Learned estimates of DFT results for materials that may not exist (not first-principles results)

| Compound | Symmetry | Method | Result |
|---|---|---|---|
| BiInTeCl4 | I-4 | ML-r2SCAN+rVV10 shifted to the HSE06 gap | optical constant n at 589 nm 2.36 |
| Ca3Pd2Cu3 | Cmcm | ML-r2SCAN | spectral reflectance R(λ) at 550 nm 52.2 % |
| ScNb3O9 | I4 | ML-r2SCAN | magnetic moment 0.000 μB/atom |
| NaLaPNbO6 | C2/m | ML-r2SCAN shifted to the HSE06 gap | zero-frequency electronic refractive index 2.01 |